Machine-learning estimates, not calculations

At the estimated HSE06 level, interstitial C next to interstitial N in wurtzite GaN (P63mc) shows an E_b (positive if bound) for C_i⁺² + N_i⁺¹ ⇌ (C_i-N_i)⁺³ of 0.6 eV.